Values estimated by a neural network (not simulated directly)

Calculations on Bi on Tl's site in TlBiP2Se6 (P21) with ML-HSE06 hybrid DFT (remark: further charges may be stable) yield an ε(+1/0) − E_v of 1.34 eV.

Calculations on Ag2NiSiO4 (P222_1) with ML-DD-RSH-CAM with spin-orbit coupling yield a predicted E_g of 3.18 eV.

With ML-r2SCAN with HSE06 band edges, we obtain for Re3B deposited on Si (111), with Au segregated at the interface (remark: this method failed a lab check) a barrier height Φ_Bn of 0.59 eV.

With ML-r2SCAN with HSE06 band edges, we obtain for Zr on the Y site in Y3CuGeSe7 (P6_3) (remark: further charges may be stable) an ε(+1/0) − E_v of 1.67 eV.

With ML-HSE06 hybrid DFT, we obtain for Sr on the Cu site in La2CuGaSe5 (Cmc2_1) (remark: further charges may be stable) an ε(+1/0) − E_v of 1.38 eV.

Calculations on F-43m TiCoSb(110) on Cmcm SnSe(010), fit 2 with ML-r2SCAN+rVV10 with HSE06 band edges yield a band offset VBM(TiCoSb) − VBM(SnSe) of -0.30 eV.

With ML-r2SCAN meta-GGA, we obtain for amorphous Si0.69Ta0.19La0.12O1.505N0.353 (remark: a learned potential made the glass) an energy of formation per atom of -2.60 eV atom⁻¹.

With ML-HSE06 with spin–orbit coupling, we obtain for the junction between HgZnS (Hg content 68.75%) and In0.1875Al0.8125As0.0625P0.9375 (substrate: GaP(110)) (remark: this method failed a lab check) a band offset CBM(In0.1875Al0.8125As0.0625P0.9375) − CBM(Hg0.6875Zn0.3125S) of 0.78 eV.

With ML-DD-r2SCANH with spin-orbit coupling, we obtain for K3Ca5ScSb6 (Pnma) a predicted E_g of 1.55 eV.

With ML-r2SCAN+rVV10 with HSE06 band edges, we obtain for a Ru (10-10) contact to 1L h-BN (remark: this method failed a lab check) a barrier height Φ_Bn of 2.38 eV.

With ML-r2SCAN with HSE06 band edges, we obtain for La on the H site in La(HCO2)3 (R3m) (defect formation energy minimized over growth conditions) (remark: further charges may be stable) a formation energy with the Fermi level at midgap of 3.96 eV.

With ML-HSE06 with spin–orbit coupling, we obtain for the junction between AlGaP (Al content 93.75%) and Hg0.25Zn0.625Mg0.125S0.5Se0.5 (substrate: GaAs0.8125Sb0.1875(001)) (remark: this method failed a lab check) a band offset VBM(Al0.9375Ga0.0625P) − VBM(Hg0.25Zn0.625Mg0.125S0.5Se0.5) of 0.28 eV.